Estimates, from a fitted model

# ML-estimated workfunction [electron volts]; ML-estimated bulk modulus [GPa]; ML-estimated temperature of fusion [kelvin]
Fe2.9Ti0.1O4: 4.84 182 1650
GaNiS: 4.93 90 1161
Sr0.22Pr0.78B6: 2.59 167 2896
BaO8Ti4: 3.26 136 2013
Cl2Mn3Te2: 4.73 30.6 1003
BrScTe: 4.87 24.1 1354
B6Li [No. 221]: 4.11 154 2011
La0.7Ca0.3Au6: 4.47 119 1362
B15Gd2: 3.53 175 2809
Pm0.5Yb0.5: 2.73 20.2 1121
Zn0.9Au0.1: 4.27 88 810
As2KRu2: 1.47 44.1 1400
Bi1.76Sb0.24Te1.85Se1.15: 5.09 41.6 895
ClSbTe: 5.17 26.3 669
CsIBr2: 4.61 8.8 566
La0.5Ce0.5Zr6.2: 3.42 75 1538
HPd3: 5.05 181 1309
Cl3CsTe: 4.82 12.5 632
As3Cs3Fe2Sr: 1.89 24.5 1190
Li0.2Zn0.8Ge0.8Ga1.2N3: 5.24 176 1779
YNi6: 4.42 154 1681
TlBi0.3Sb0.7Te2: 4.77 35.6 861
Ba0.9Ca0.1C2: 3.49 39.8 1354
Ag2C6N5H4Br: 5.03 15.6 505